ML estimates for real and hypothetical materials.

LaSbPd12Rh3 (C2/m) / ML-r²SCAN / plasma frequency ωp 2.86 eV
H17N3O5SSn10 (P2_1) / ML-r²SCAN+rVV10 / mh* 1.60 mₑ
LiGaSn (F-43m), (111) surface / ML-r²SCAN+rVV10 / E_surf 0.85 J/m²
CoMnSc (Imma) / ML-r²SCAN / bulk modulus B 104 GPa
Al2Ba3MgO17Si2 (P-3m1), temperature: 300 / ML-r²SCAN+rVV10 / mean κ_lat at 300 K with no phonon–isotope scattering (r2SCAN phonon BTE) 3.19 W/m-K
In0.1875Al0.125Ga0.6875As0.75P0.25/InxGa1−xSb (x = 0.4375) (substrate: InAs(001)) / ML-HSE06+SOC (remark: this method failed a lab check) / Ec(second layer) - Ec(first layer) 0.48 eV
AuCuThS3 (Cmcm), (021) surface / ML-r²SCAN / valence band maximum below the vacuum level 5.28 eV
La3O7Pu (Cmcm) / ML-r²SCAN+U / E_form -3.63 eV/atom
Hf (P6/mmm), dilute Sn solute / ML-r²SCAN / heat of solution ΔH_sol from the pure element -0.74 eV
cubic HfPdSn(110) covered by hexagonal ScB2(11-20) / ML-r²SCAN+rVV10 with HSE06 band edges (remark: this method failed a lab check) / n-SBH 0.21 eV
amorphous Si41Al23B20Ca16 oxide / ML-r²SCAN+rVV10 (remark: a learned potential made the glass) / tensile modulus 66 GPa
Ir2O7Si (P2_1), (100) face / ML-r²SCAN / workfunction 6.97 eV
B2MnSm (Amm2) / ML-GGA-PBEsol / modulus of elasticity in shear 86 GPa
Ru2YZr3 (P-62m) / ML-r²SCAN / estimated bandgap energy 0.00 eV
P0.39H0.61 glass (ρ = 1.715 g/cm³) / ML-r²SCAN+rVV10 (remark: a learned potential made the glass) / formation energy per atom 0.02 eV/atom
K(110) coating on B-terminated aluminium diboride-structured ScB2(11−21) / ML-r²SCAN+rVV10 (remark: this method failed a lab check) / interfacial cleavage energy 1.38 J/m²
AlAuZr2 (P2_1/m) / ML-r²SCAN / plasma frequency ωp 3.55 eV
InPdTa3 (Pm-3m), (110) face / ML-r²SCAN / workfunction 4.22 eV
GaTa3V4 (P-4m2) / ML-r²SCAN / modulus of elasticity in shear 56 GPa
BaO6TiY2 (Pnma) / ML-HSE / high-frequency relative permittivity 3.96
Rh(111) on SnO2-ended BaSnO3(001) (cubic perovskite structure) / ML-r²SCAN+rVV10 with HSE06 band edges / n-SBH 0.33 eV
La4Bi2Al (I-42d), (103) surface / ML-GGA-PBEsol / E_surf 0.89 J/m²
Ag2O4SiZn (I-4) / ML-r²SCAN / effective mass of electrons 0.35 mₑ
HfO6PdSr2 (P-6m2) / ML-r²SCAN / static dielectric constant ε0 23.3
Cs4SSe3Te2 (P1) / ML-r²SCAN / modulus of elasticity in shear 6.9 GPa
LiTcO4 (R-3c) / ML-HSE / estimated bandgap energy 4.60 eV
Al32Ni19SiZr12 (Im-3) / ML-r²SCAN (remark: without LO-TO splitting) / top zone-centre optical mode 408 cm-1
FeLu3O (Cmcm), (130) face / ML-r²SCAN / workfunction 3.26 eV
β-(AlxIn1−x)2O3 (x = 0.75)/β-Al0.25In0.25Ga1.5O3 (substrate: β-Al1.25In0.25Ga0.5O3(001)) / an ML model of a dielectric-dependent hybrid+SOC (remark: this method failed a lab check) / Ev(first layer) - Ev(second layer) -0.26 eV
Mg2STe (I-42d), (100) face, from the bulk band edges / ML-r²SCAN+rVV10 / valence band maximum below the vacuum level 6.27 eV
trigonal Ge2Sb2Te5(0001) on a trigonal Sm2O2S(01-11) substrate / ML-r²SCAN+rVV10 with HSE06 band edges (remark: 4f levels left out) / Ev(film) - Ev(substrate) 1.21 eV